Formula, Symmetry, Case, Theory, Remark, Result
monolayer Sb2Te3 on Pd(110), -, -, ML-r2SCAN+rVV10 with HSE06 band edges, this method failed a lab check, electron barrier 0.07 eV
glassy Ga0.07Ge0.25Te0.47Se0.21, -, -, ML-r2SCAN+D3, a learned potential made the glass, estimated gap without tail states 1.07 eV
YNb2N4, Cmcm, -, ML-r²SCAN, -, mean linear thermal expansion at 300 K 7.9 ppm/K
HfMo electrode on ZrO2, -, -, ML-r²SCAN, a learned potential made the glass, unrelaxed work of separation 4.00 J/m²
LaBiO3, P21/c, (011) surface, ML-r²SCAN, -, ionization energy 4.72 eV
(001) KSnTeS2 surface, P-1, -, ML-r2SCAN+rVV10, -, surface energy 0.22 J/m2
SrMgSn4, Cmcm, -, ML-r²SCAN, -, plasma frequency 4.75 eV
(001) CaSrZnSb2 surface, Cmcm, -, ML-r2SCAN+rVV10, -, surface energy 0.72 J/m2
Ir(100)/MoSe2 monolayer, -, -, ML-r2SCAN+rVV10 with HSE06 band edges, this method failed a lab check, electron barrier 0.93 eV
NiAl(110)/B-type pentoxide-type Nb2O5(111) interface, -, -, ML-r2SCAN+rVV10 with HSE06 band edges, -, electron barrier 0.39 eV
Mg4V3O7, R-3, -, ML-r2SCAN+U, -, mean electron mass 0.43 m_e
La3GaO6, Cmc21, -, ML-r2SCAN0, -, static permittivity 15.7
melt-quenched amorphous W0.8Lu0.2, -, -, ML-r²SCAN, a learned potential made the glass, formation energy 0.42 eV/atom
"Si0.21875Ge0.78125–Hg0.125Cd0.3125Mg0.5625S heterointerface, strained to Ge0.9Sn0.1 (001)", -, -, ML-HSE06 + spin-orbit coupling, this method failed a lab check, electron barrier from the first layer into the second -0.10 eV
(60-1) HfV2Nb2W12Os2 surface, C2/m, -, ML-r²SCAN, -, surface energy 3.32 J/m2
NaYO3, Pccn, -, ML-r2SCANh, without LO-TO splitting, top optical phonon 961 cm-1